According to ML-r2SCAN, crystalline Hf$_3$VC$_4$/a-HfSiO$_4$, with 4.5 O/nm² at the interface (remark: a learned potential made the glass) has an unrelaxed work of separation of 2.28 J m-2.

According to ML-r2SCAN, crystalline W3HfC4 on amorphous ZrO2 with 2 O/nm² between them (remark: a learned potential made the glass) has an unrelaxed work of separation of 3.66 J m-2.

At the ML-r2SCAN level, Mo3Sn on amorphous Al2O3 with 7 O/nm² between them (remark: a learned potential made the glass) shows an unrelaxed work of separation of 1.76 J m-2.

According to ML-r2SCAN, Zr3Be on amorphous ZrO2 (remark: a learned potential made the glass) has an unrelaxed work of separation of 4.14 J m-2.

According to ML-r2SCAN, crystalline Lu$_3$TiC$_4$/a-Al$_2$O$_3$, with 7 O/nm² at the interface (remark: a learned potential made the glass) has an unrelaxed work of separation of 2.38 J m-2.

At the ML-r2SCAN level, crystalline PtN on amorphous Al2O3 (remark: a learned potential made the glass) shows an unrelaxed work of separation of 1.46 J m-2.

At the ML-r2SCAN level, BeTi/a-HfO$_2$, with 7 O/nm² at the interface (remark: a learned potential made the glass) shows an unrelaxed work of separation of 3.45 J m-2.

At the ML-r2SCAN level, MgTa on amorphous ZrO2 (remark: a learned potential made the glass) shows an unrelaxed work of separation of 2.10 J m-2.

At the ML-r2SCAN level, Si$_3$W/a-Al$_2$O$_3$ (remark: a learned potential made the glass) shows an unrelaxed work of separation of 1.33 J m-2.

According to ML-r2SCAN, Bi$_3$Lu/a-ZrO$_2$ (remark: a learned potential made the glass) has an unrelaxed work of separation of 1.48 J m-2.

At the ML-r2SCAN level, crystalline NbAlC$_2$/a-Al$_2$O$_3$ (remark: a learned potential made the glass) shows an unrelaxed work of separation of 2.40 J m-2.

According to ML-r2SCAN, crystalline Nb3HfC4 on amorphous ZrO2 (remark: a learned potential made the glass) has an unrelaxed work of separation of 1.91 J m-2.